Estimates, from a fitted model

# ML-estimated bandgap [eV]; ML-estimated melting point [kelvin]; ML-estimated enthalpy of formation from the elements [eV/atom]; ML-estimated total thermal conductivity [W/m·K]; ML-estimated Debye characteristic temperature [K]
Sr3Sb2: 1.20, 1700, -1.1, 1.31, 198
CaSnW$_3$O$_{12}$: 3.81, 1400, -2.4, 1.99, 330
Na2SiAs2: 1.56, 1000, -0.46, 2.13, 245
Al$_{0.57}$Ga$_{0.43}$As: 2.11, 1500, -0.52, 17.4, 360
K2Ir3(SbS5)2: 1.44, 1100, -0.61, 2.23, 204
CsLa$_2$Ag$_3$Se$_5$: 1.90, 1300, -1.3, 0.52, 186
CaHfSiO$_5$: 6.48, 2100, -3.6, 3.74, 490
Sr3P3S10Br: 3.42, 1100, -1.2, 0.92, 254
Li0.5Zn0.58Ge1.5Ga0.42N3: 3.33, 1700, -0.48, 12.1, 592
Ag$_4$PbSe$_3$: 0.61, 1000, -0.21, 0.258, 146
CaTiCrOF7: 3.05, 1200, -3.5, 1.51, 421
Cs2PbIBr5: 2.06, 820, -1.3, 0.275, 107
CaMnSeO: 2.62, 1600, -2.1, 2.97, 286
Mo$_{0.9}$Nb$_{0.1}$S$_2$: 1.65, 1500, -1.0, 33.3, 316
LiBrO3: 5.66, 570, -0.74, 1.43, 322
W$_{0.15}$Ru$_{0.85}$Br$_3$: 1.00, 600, -0.49, 1.02, 137